crystal & space group & case & method & remark & (+/0) level relative to the valence band maximum [eV] \\
\hline
Cs3Zn2F7 & I4/mmm & I on F's site & ML-HSE06 & further charges may be stable & 1.19 \\
magnesium dititanate & Cmcm & Cu interstitial & ML-DD-RSH-CAM & further charges may be stable & 5.13 \\